Estimated by a model fitted to DFT

According to ML-estimated r2SCAN+rVV10, a L12 VRh3(100)/β′-TaRu(101) junction has a work of interfacial separation of 5.14 J/m^2.
According to ML-estimated r2SCAN+rVV10, Pnma Sb2Se3(100) on P-3m1 La2O2S(01-11) has a work of interfacial separation of 0.37 J/m^2.
According to ML-estimated r2SCAN+rVV10, R-3 Mo3Te4(10-11) on Fm-3m NbN(100) has a work of interfacial separation of 1.22 J/m^2.
According to ML-estimated r2SCAN+rVV10, Fm-3m Rh(110) on Cmcm BaCu4S3(010) (remark: this method failed a lab check: work of separation) has a work of interfacial separation of 1.81 J/m^2.
At the ML-estimated r2SCAN+rVV10 level, a rhombohedral YI3(0001)/orthorhombic Y3TaO7(110) junction shows a work of interfacial separation of 0.33 J/m^2.
According to ML-estimated r2SCAN+rVV10, a hexagonal Tc(0001)/rhombohedral LaSb5O12(10-14) junction (remark: this method failed a lab check: work of separation) has a work of interfacial separation of 2.24 J/m^2.
At the ML-estimated r2SCAN+rVV10 level, a hexagonal Pd2Si(0001)/rhombohedral Bi3Se4(0001) junction shows a work of interfacial separation of 1.2 J/m^2.
According to ML-estimated r2SCAN+rVV10, a fcc Pd(111)/tetragonal BaO2(001) junction (remark: this method failed a lab check: work of separation) has a work of interfacial separation of 0.91 J/m^2.
At the ML-estimated r2SCAN+rVV10 level, an AgMg(110)/YSi(010) stack (remark: this method has passed no lab check, and failed one on pairs that react) shows a work of separation (WoS) of 1.54 J/m^2.
At the ML-estimated r2SCAN+rVV10 level, P4/nmm BaHBr(001) on Pm-3m PbTiO3(100) shows a work of interfacial separation of 0.39 J/m^2.
At the ML-estimated r2SCAN+rVV10 level, a tetragonal ZrSiSe(001)/monoclinic Lu2WO6(101) junction (remark: this method failed a lab check: work of separation) shows a work of interfacial separation of 0.61 J/m^2.
According to ML-estimated r2SCAN+rVV10, a tetragonal ZrS(001)/cubic YSb(100) junction has a work of interfacial separation of 0.51 J/m^2.
According to ML-estimated r2SCAN+rVV10, an Al3Sc(111)/HfGeO4(001) stack (remark: this method failed a lab check: a work of adhesion's change between two substrates) has a work of separation (WoS) of 1.49 J/m^2.
According to ML-estimated r2SCAN+rVV10, F-43m ZnS(110) on Ibam SiS2(010) has a work of interfacial separation of 0.17 J/m^2.
At the ML-estimated r2SCAN+rVV10 level, Pm-3m SrMg(110) on Pm-3n W(110) shows a work of interfacial separation of 2.49 J/m^2.
According to ML-estimated r2SCAN+rVV10, P63/mmc Zr(10-11) on P63/mmc Ti2AlN(0001) has a work of interfacial separation of 3.89 J/m^2.